Rough figures, taken from calculations and perturbed at random

| compound | space group | system | method | remark | result |
|---|---|---|---|---|---|
| monoclinic ZrO2 | - | substitutional Hf on the Zr sublattice next to Si in place of one Zr atom | approximate HSE06 | some electrons of Hf_Zr–Si_Zr(-2) may be the host's own; some electrons of Si_Zr(-2) may be the host's own | fixed-charge binding energy (q = -2) -0.08 eV |
| wurtzite GaN | - | Si_Ga substitutional defect adjacent to Si on the Ga sublattice | approximate HSE06 | - | binding energy for Si_Ga(+1) + Si_Ga(+1) → Si_Ga–Si_Ga(+2) -0.41 eV |
| monoclinic HfO2 | - | aluminum atom occupying a hafnium site paired with a Si_Hf substitution | approximate HSE06 | - | binding energy (positive if they attract) (between neutral defects) 1.05 eV |
| zinc-blende InP | - | selenium atom occupying a phosphorus site paired with interstitial hydrogen | approximate HSE06 | - | binding energy (positive if they attract) (Se_P(+1) + H_i(+1) → Se_P–H_i(+2)) -0.45 eV |
| α-Al2O3 | - | Mg substituting for Al next to an empty O lattice site | approximate HSE06 | - | complex binding energy for total charge -1 -0.29 eV |
| monoclinic Ga2O3 | - | Li on Ga's site next to Zr on Ga's site | approximate HSE06 | - | binding energy (positive if they attract) (between neutral defects) 3.33 eV |
| C | Fd-3m | O substituting for C paired with Sn at a C site | approximate HSE06 | - | fixed-charge binding energy (q = +1) 3.09 eV |
| 4H-SiC | - | P occupying one C site and B occupying one C site side by side | approximate HSE06 | - | E_B (neutral) 2.85 eV |
| silicon | - | interstitial vanadium neighboring gold on a lattice site | approximate DFT-HSE06 | - | binding energy (positive if they attract) (Au_Si(-1) + vanadium_i(0) → Au_Si–vanadium_i(-1)) 1.74 eV |
| quartz (SiO2) | P3221 | Ga_Si substitution paired with a Li_i interstitial | approximate HSE06 | Ga_Si–Li_i(-2) can rearrange into a lower defect; the host may rearrange around Ga_Si–Li_i(-2); some electrons of Ga_Si–Li_i(-2) may be the host's own; Ga_Si–Li_i can rearrange into a lower defect; the host may rearrange around Li_i(-1) | binding energy evaluated at the conduction band's bottom 0.17 eV |
| wurtzite ZnO | - | chlorine on the oxygen site paired with substitutional copper on the zinc sublattice | approximate HSE06 | - | binding energy (positive if they attract) (Fermi level at the valence band's top) 0.45 eV |
| bixbyite Sc2O3 | - | complex of nitrogen at an oxygen site and zirconium substituting for scandium | approximate HSE06 | - | pair binding energy (N_O(+1) + Zr_Sc(+1) → N_O–Zr_Sc(+2)) -0.6 eV |